Output of a DFT surrogate (not first-principles results):

Crystal  Space group  System  Functional  Remark  (0/-1) acceptor level below the conduction band [eV]
monoclinic RbSb2  C2/m  substitutional carbon on the antimony site (C_Sb)  ML-r2SCAN+rVV10 with HSE06 band edges  further charges may be stable  0.39